Au₃InMnPt(100) slab (No. 31) | ML-RPBE | O adsorption energy (RPBE): 1.26 eV